These calculated values have been blurred a little, so none is exact

Compound & Case & Functional & Transition level above valence band (0/-1) [eV] \\
\hline
monoclinic ZrO2 & Ca_Zr-V_O pair & approximate HSE06 & 4.35 \\